C in Pt at 550 K was studied in ML-r2SCAN, where its ΔG_seg (bulk → GB) equals -0.4 eV. Within ML-r2SCAN with HSE06's shift, amorphous niobium silicon tungsten indium oxide (Si/(Nb+Si+W+In) = 0.25, W/(Nb+Si+W+In) = 0.11, In/(Nb+Si+W+In) = 0.06) (remark: a learned potential made the glass; this method failed a lab check) is found to have an estimated Tauc gap of 4.2 eV. Within ML-DD-r2SCANH with spin-orbit coupling, K3Ca2F7 in P42/mnm is found to have an estimated band gap Eg of 11.3 eV. As on S's site in TaS3 in P21/m was studied in ML-HSE06 (remark: further charges may be stable), where its acceptor ionization energy (0/-) equals 0.6 eV. a monoclinic La₂Si₂O₇(001)/cubic C(110) stack, lattice match 2 was studied in ML-r2SCAN+rVV10 with HSE06 band edges, where its VBM of La₂Si₂O₇ relative to C equals -1.7 eV. the silver nickel fluoride AgNiF₅ in C2/c was studied in ML-HSE06, where its ε_inf equals 4.3. Within ML-r2SCAN, intermetallic NiPd₅Cu₂ in Pbam is found to have an estimated band gap Eg of 0.0 eV. Ag2 Au2 Ba1 S4 Sr1 in Ibam was studied in ML-r2SCAN, where its enthalpy of formation equals -1.0 eV per atom. The (110) surface of AcPaO4 in I41/amd (from the bulk band edges) was studied in ML-HSE06, where its IP equals 6.5 eV. Within ML-HSE06 + spin-orbit coupling, the Ge/AlₓGa₁₋ₓAs (x = 0.1875) heterojunction on Si₀.₇₅Ge₀.₂₅(110) (remark: this method failed a lab check) is found to have a VBM of Ge relative to Al₀.₁₈₇₅Ga₀.₈₁₂₅As of 0.7 eV. Within ML-r2SCAN+rVV10 with HSE06 band edges, fcc Au(111) on top of tetragonal Bi₂O₂Se(103) (remark: this method failed a lab check) is found to have an n-SBH of -0.2 eV. the dysprosium hafnium nitride Dy₃HfN₄ in Cmmm was studied in ML-r2SCAN, where its enthalpy of formation equals -2.0 eV per atom. Within ML-r2SCAN+rVV10 with HSE06 band edges, monolayer GeSe in contact with Zn(0001) (remark: this method failed a lab check) is found to have an n-SBH of 0.8 eV. monolayer HfS2 on NiSi2(111) was studied in ML-r2SCAN+rVV10 with HSE06 band edges (remark: this method failed a lab check), where its n-SBH equals 0.3 eV. Within ML-r2SCAN, the cesium chromium sulfide CsCr₅S₈ in C2/m (at 300 K) is found to have a κL (isotopically pure) of 7 W/m-K. K2NaTlBr6 in P21/c was studied in ML-r2SCAN+rVV10, where its effective mass of a hole (m*h) equals 6 m_e. Within ML-r2SCAN+rVV10, the (10-1) surface of Te18H16CdN14O2 in P-1 (from the bulk band edges) is found to have an IP of 4.7 eV. Al3Sc(111) on MoO2(010) (tugarinovite structure) was studied in ML-r2SCAN+rVV10 (remark: this method failed a lab check), where its separation work equals 2.6 J/m2. BaSb on amorphous HfO2 was studied in ML-r2SCAN (remark: a learned potential made the glass), where its work per unit area to separate the interface without relaxation equals 1.7 J/m2. C₂₂H₂₀Br₂N₄O₆S₂ in P1̄ was studied in ML-r2SCAN+rVV10, where its enthalpy of formation equals -0.2 eV per atom. A (110)-oriented surface of neodymium tungsten nitride NdWN₃ in C2/c was studied in ML-r2SCAN (remark: 4f levels left out), where its IP equals 5.0 eV. Within an ML model of the study of adsorption in HSE06 (starting from r2SCAN's structures), the (12-38) surface of Pt3ZnB in R-3m is found to have a hybrid-DFT (HSE06) adsorption energy for *F of -0.7 eV. Within ML-r2SCAN+rVV10, the Mo₂N(001)–Ru(0001) interface (remark: this method failed a lab check) is found to have a separation work of 4.2 J/m2. S6 Si2 Zr1 in Pmn2₁ was studied in ML-r2SCAN, where its bulk modulus B equals 17 GPa. C5 Hf1 Tc4 V4 W1(100) surface in Pmmn was studied in ML-r2SCAN, where its surface energy σ equals 2.3 J/m2. Within ML-r2SCAN+rVV10 with HSE06 band edges, CuZn(110) on C(110) (diamond structure) is found to have an n-SBH of 4.2 eV. Within ML-r2SCAN, paired Mn-on-Co and Co-on-Mn antisites in manganese cobalt oxide MnCo₂O₃ in Cc (charge: 0) is found to have a formation energy of a close antisite pair of 0.5 eV. As2 P4 S6 Te3 in P2₁/m was studied in ML-r2SCAN, where its estimated band gap Eg equals 1.3 eV. Within ML-HSE06, a (210)-oriented surface of rubidium tantalum chloride RbTa₄Cl₁₁ in Pmma (from the bulk band edges) is found to have an IP of 5.0 eV. Within ML-r2SCAN+rVV10, Ac1 Bi1 O2 Te1(110) surface in I4mm is found to have a surface energy σ of 0.9 J/m2. A (001)-oriented surface of strontium manganese iron sulfide SrMnFeS₄ in Imma was studied in ML-r2SCAN, where its electron work function equals 5.1 eV. Within ML-r2SCAN+rVV10, a (112̄6)-oriented surface of beryllium zinc telluride BeZnTe₂ in R3m is found to have an IP of 5.4 eV.